At the ML-hybrid DFT (HSE06) level, interstitial Ni in Na2NiSe2 in Cmc21 (remark: further charges may be stable) shows a donor level (+1/0) above Ev of 0.86 eV.
At the ML-r2SCAN with HSE06 band edges level, Sn_Ga in GaAlP2 in P-4m2, tetragonal (remark: further charges may be stable) shows a donor level (+1/0) above Ev of 2.18 eV.
At the ML-r2SCAN with HSE06 band edges level, Sn_As in BeAs2 in C2/c, monoclinic (remark: further charges may be stable) shows a donor level (+1/0) above Ev of 0.01 eV.
According to ML-DD-RSH-CAM, N on Se's site in Ag2PSe3 in P212121 (remark: further charges may be stable) has a donor level (+1/0) above Ev of 0.07 eV.